Predictions of a model fitted to DFT for materials that may not exist (not simulated directly).

With ML-r²SCAN, we obtain for trigonal Ni$_{4}$Zn$_{6}$Zr$_{9}$Y$_{6}$ [P3m1, trigonal] (remark: probably metallic, and in good metals electrons carry most of the heat) an amorphous limit of the lattice thermal conductivity of 0.67 W/m·K.

Calculations on V3Tl5F3 [Cc] with ML-r2SCAN+U yield an elastic modulus c$_{11}$ of 54 GPa.

Calculations on orthorhombic Mo$_{3}$Pr$_{2}$O$_{12}$ [Pbcn, orthorhombic] with ML-HSE06 yield a sub-gap reflectivity R of 0.062.

With ML-r²SCAN, we obtain for rhombohedral NdYO$_{2}$ [R$\bar{3}$m, rhombohedral] (remark: 4f moments left out) a magnetic moment per atom of 0.00 Bohr magnetons per atom.